Output of a DFT surrogate for materials that may not exist.

| Compound | Symmetry | Method | Estimated energy gap including spin-orbit interaction [eV] |
|---|---|---|---|
| MnWS4 | Pnc2 | ML-r2SCAN+U | 0.10 |